# Properties predicted by machine learning for real and hypothetical materials (not simulated directly)

ML-r²SCAN predicts that Np2O6Sr in Pbam, orthorhombic has a heat of formation of -3.36 eV/atom.
ML-PBE0 predicts that C6CaHf12N20O15Ra7Sr in P1, triclinic (remark: without LO-TO splitting) has an ω_max(Γ) of 2363 cm⁻¹.
ML-r²SCAN+rVV10 with HSE06 band edges gives the Nb(110)/Ga2O3(010) (β-gallia type) interface an electron barrier height of 0.52 eV.
ML-r²SCAN+rVV10 predicts that the Al3Sc(111)/wurtzite-structured ZnO(10−10) interface (remark: this method failed a lab check) has a work of separation of 1.80 J m-2.